| crystal | theory | remark | dielectric constant κ (static) |
|---|---|---|---|
| amorphous Al54Te39Hf7 oxide | ML-r2SCAN meta-GGA | a learned potential made the glass | 12.4 |
| amorphous Zn56Mg24Ni20 oxide | ML-r2SCAN meta-GGA | a learned potential made the glass | 11.7 |
| glassy 73.1B2O3·19.2Ta2O5·7.7BaO | ML-r2SCAN meta-GGA | a learned potential made the glass | 6.87 |
| glassy W0.55Al0.27Si0.18O1.06N0.903 | ML-r2SCAN meta-GGA | a learned potential made the glass | 12.9 |
| glassy 85.1SiO2·14.9La2O3 | ML-r2SCAN meta-GGA | a learned potential made the glass | 8.4 |
| glassy Pb18Si33S49 | ML-r2SCAN meta-GGA | a learned potential made the glass | 10.6 |
| glassy 71GeO2·29Al2O3 | ML-r2SCAN meta-GGA | a learned potential made the glass | 7.9 |
| glassy Ge47Se23S30 | ML-r2SCAN meta-GGA | a learned potential made the glass | 17.0 |
| glassy (ZnO)0.56(MgO)0.44 | ML-r2SCAN meta-GGA | a learned potential made the glass | 10.9 |
| glassy 37.9Ga2O3·40ZnO·22.1ZrO2 | ML-r2SCAN meta-GGA | a learned potential made the glass | 13.8 |
| glassy Si0.78Y0.16Ca0.06O1.519N0.227 | ML-r2SCAN meta-GGA | a learned potential made the glass | 7.05 |
| glassy 65.9ZnO·15.6P2O5·18.5SnO2 | ML-r2SCAN meta-GGA | a learned potential made the glass | 10.5 |
| glassy In6Ge39As55 | ML-r2SCAN meta-GGA | a learned potential made the glass | 21.3 |
| amorphous Si50Ca39Al11 oxide | ML-r2SCAN meta-GGA | a learned potential made the glass | 8.0 |
| amorphous Ge52Al38Co10 oxide | ML-r2SCAN meta-GGA | a learned potential made the glass | 8.2 |
| amorphous Si38Sb6Te30Se26 | ML-r2SCAN meta-GGA | a learned potential made the glass | 9.9 |